Mn$_5$NpO$_{12}$ in C2/m, evaluated at temperature T = 300 K / ML-r2SCAN+U+rVV10 / median mean free path of heat-carrying phonons 57 nm
Hg$_3$Bi$_2$SbSe$_8$ in Cc, evaluated at temperature T = 300 K / ML-DFT-r2SCAN / median mean free path of heat-carrying phonons 13 nm
Mg$_6$Al$_2$GaCu$_3$Se$_{12}$ in I$\bar{4}$, evaluated at temperature T = 300 K / ML-r2SCAN+rVV10 / median mean free path of heat-carrying phonons 141 nm
MgSbO$_2$F in P2$_1$/m, evaluated at temperature T = 300 K / ML-DFT-r2SCAN / median mean free path of heat-carrying phonons 35 nm
K$_2$NaSr$_8$Ta$_3$Mo$_2$O$_{22}$ in P$\bar{1}$, evaluated at temperature T = 300 K / ML-DFT-r2SCAN / median mean free path of heat-carrying phonons 23 nm
K$_4$MnBr$_6$ in R$\bar{3}$c, evaluated at temperature T = 300 K / ML-r2SCAN+U+rVV10 / median mean free path of heat-carrying phonons 8 nm
NbPdBi in F$\bar{4}$3m, evaluated at temperature T = 300 K / ML-DFT-r2SCAN / median mean free path of heat-carrying phonons 49 nm
scheelite-type LiBiMo$_2$O$_8$ in I$\bar{4}$, evaluated at temperature T = 300 K / ML-DFT-r2SCAN / median mean free path of heat-carrying phonons 3.1 nm
Cu$_2$MgGeSe$_4$ in I$\bar{4}$, evaluated at temperature T = 300 K / ML-DFT-r2SCAN / median mean free path of heat-carrying phonons 133 nm
Ba3Cr2O8 in C2/c, at 300 K / ML-DFT-r2SCAN / median mean free path of heat-carrying phonons 7 nm
Y(CN2)F in Cmcm, at 300 K / ML-DFT-r2SCAN / median mean free path of heat-carrying phonons 18 nm
Co$_2$SnO$_3$ in C2/c, evaluated at temperature T = 300 K / ML-r2SCAN+U / median mean free path of heat-carrying phonons 40 nm
Al$_2$AgPtO$_6$ in P4$_3$2$_1$2, evaluated at temperature T = 300 K / ML-DFT-r2SCAN / median mean free path of heat-carrying phonons 84 nm
MgCdS$_2$ in I$\bar{4}$2d, evaluated at temperature T = 300 K / ML-r2SCAN+rVV10 / median mean free path of heat-carrying phonons 167 nm
NaHoF$_4$ (sodium holmium fluoride) in I4/mcm, evaluated at temperature T = 300 K / ML-DFT-r2SCAN / median mean free path of heat-carrying phonons 15 nm
FeO₅PTl in P2₁/c, for T = 300 K / ML-r2SCAN+U / median mean free path of heat-carrying phonons 6 nm